# A fitted model's guesses for possibly hypothetical materials

ML-r²SCAN with HSE06 band edges gives a native cadmium interstitial (Cd_{i}) in Cs2CdH4 [Pnma] (remark: further charges may be stable) a (0/-1) defect level above the top of the valence band of 3.85 eV. ML-r²SCAN with HSE06 band edges predicts that germanium on the gallium site (GeGa) in Li3Ga4AgGe4S16 [P1] (remark: further charges may be stable) has a (0/-1) defect level above the top of the valence band of 2.27 eV. ML-r²SCAN with HSE06 band edges predicts that a magnesium atom occupying an oxygen lattice site (MgO) in La2Hf2O7 [Fd-3m] (remark: further charges may be stable) has a (0/-1) defect level above the top of the valence band of 4.61 eV. ML-HSE06 predicts that selenium on the gallium site (SeGa) in CaGa2Se4 [Fddd] (remark: further charges may be stable) has a (0/-1) defect level above the top of the valence band of 1.37 eV. ML-r²SCAN with HSE06 band edges gives a carbon atom occupying a phosphorus lattice site (CP) in ordered ZnGeAs1.5P0.5 [C2] (remark: further charges may be stable) a (0/-1) defect level above the top of the valence band of 0.01 eV. ML-DD-RSH-CAM gives a phosphorus vacancy (VP) in ordered Rb0.5Na2.5P [Immm] (remark: further charges may be stable) a (0/-1) defect level above the top of the valence band of 1.76 eV. ML-HSE06 gives an iron atom occupying a gallium lattice site (FeGa) in ordered Ga0.5Al0.5As [P-4m2] (remark: further charges may be stable) a (0/-1) defect level above the top of the valence band of 0.63 eV. ML-HSE06 predicts that a magnesium atom occupying a gallium lattice site (MgGa) in ordered Ga0.2Al0.8P [Imm2] (remark: further charges may be stable) has a (0/-1) defect level above the top of the valence band of 0.10 eV. ML-HSE06 gives a silicon atom occupying an aluminum lattice site (SiAl) in alpha-Li5AlO4 (remark: further charges may be stable) a (0/-1) defect level above the top of the valence band of 6.17 eV. ML-r²SCAN with HSE06 band edges predicts that a zirconium atom occupying an erbium lattice site (ZrEr) in orthorhombic ErP5O14 (remark: further charges may be stable; 4f levels left out) has a (0/-1) defect level above the top of the valence band of 7.02 eV. ML-DD-RSH-CAM gives a tellurium vacancy (VTe) in Y4MnTe7 [P21] (remark: further charges may be stable) a (0/-1) defect level above the top of the valence band of 1.20 eV. ML-r²SCAN+rVV10 with HSE06 band edges gives a silicon atom occupying an antimony lattice site (SiSb) in KSb [P21/c] (remark: further charges may be stable) a (0/-1) defect level above the top of the valence band of 0.84 eV. ML-HSE06 predicts that a barium vacancy (VBa) in Ba2CaAl2As4 [C2/m] (remark: further charges may be stable) has a (0/-1) defect level above the top of the valence band of 0.02 eV. ML-HSE06 predicts that an arsenic atom occupying a sulfur lattice site (AsS) in Nb2PS10 [P21212] (remark: further charges may be stable) has a (0/-1) defect level above the top of the valence band of 1.17 eV. ML-HSE06 gives a nitrogen atom occupying a sulfur lattice site (NS) in AsSF [P21/m] (remark: further charges may be stable) a (0/-1) defect level above the top of the valence band of 1.40 eV. ML-HSE06 predicts that Ir vacancy in ZrIrAs [F-43m] (remark: further charges may be stable) has a (0/-1) defect level above the top of the valence band of 0.98 eV. ML-DD-RSH-CAM gives a native carbon interstitial (C_{i}) in C9H9ClO [Fdd2] (remark: further charges may be stable) a (0/-1) defect level above the top of the valence band of 4.39 eV. ML-r²SCAN with HSE06 band edges gives C on P's site in LiCaP [P4/nmm] (remark: further charges may be stable) a (0/-1) defect level above the top of the valence band of 0.79 eV. ML-r²SCAN with HSE06 band edges gives a germanium vacancy (VGe) in Rb2Ca6Ge4O15 [P2/c] (remark: further charges may be stable) a (0/-1) defect level above the top of the valence band of 2.52 eV. ML-HSE06 predicts that a phosphorus atom occupying a sulfur lattice site (PS) in WS2 [R3m] (remark: further charges may be stable) has a (0/-1) defect level above the top of the valence band of 0.05 eV. ML-r²SCAN with HSE06 band edges gives a magnesium atom occupying a gallium lattice site (MgGa) in InGaO3 [P63/mmc] (remark: further charges may be stable) a (0/-1) defect level above the top of the valence band of 1.11 eV. ML-r²SCAN with HSE06 band edges predicts that a francium atom occupying a barium lattice site (FrBa) in BaMg5As4 [P-3m1] (remark: further charges may be stable) has a (0/-1) defect level above the top of the valence band of 0.03 eV. ML-r²SCAN with HSE06 band edges predicts that Tl vacancy in TlNaO2 [P21/c] (remark: further charges may be stable) has a (0/-1) defect level above the top of the valence band of 1.36 eV. ML-r²SCAN with HSE06 band edges predicts that oxygen on the lithium site (OLi) in Li2MgGeO4 [Pc] (remark: further charges may be stable) has a (0/-1) defect level above the top of the valence band of 2.85 eV. ML-r²SCAN with HSE06 band edges predicts that a fluorine atom occupying a tellurium lattice site (FTe) in Nb3Sb2Te5 [I-43m] (remark: further charges may be stable) has a (0/-1) defect level above the top of the valence band of 0.96 eV. ML-r²SCAN with HSE06 band edges gives an interstitial hydrogen atom (H_{i}) in ordered Ge0.5Si0.5O2 [Cmmm] (remark: further charges may be stable) a (0/-1) defect level above the top of the valence band of 4.67 eV. ML-r²SCAN+rVV10 with HSE06 band edges predicts that a dysprosium atom occupying a potassium lattice site (DyK) in K3In2Te4 [P-1] (remark: further charges may be stable; 4f levels left out) has a (0/-1) defect level above the top of the valence band of 1.86 eV. ML-r²SCAN with HSE06 band edges predicts that a lithium atom occupying a calcium lattice site (LiCa) in CaCu2Si3Te4Se4 [P-1] (remark: further charges may be stable) has a (0/-1) defect level above the top of the valence band of 0.24 eV. ML-HSE06 predicts that a tungsten atom occupying a tantalum lattice site (WTa) in KCu2TaSe4 [Ama2] (remark: further charges may be stable) has a (0/-1) defect level above the top of the valence band of 2.12 eV. ML-DD-RSH-CAM gives an oxygen vacancy (VO) in SmMoO4Br [C2/m] (remark: further charges may be stable; 4f levels left out) a (0/-1) defect level above the top of the valence band of 3.71 eV. ML-r²SCAN+rVV10 with HSE06 band edges gives a magnesium atom occupying a scandium lattice site (MgSc) in ScSbTe3 [Pnma] (remark: further charges may be stable) a (0/-1) defect level above the top of the valence band of 0.00 eV. ML-r²SCAN with HSE06 band edges gives a Zn substitutional on B in BPO$_4$ (boron phosphate) [I$\bar{4}$, #82] (remark: further charges may be stable) a (0/-1) defect level above the top of the valence band of 2.47 eV.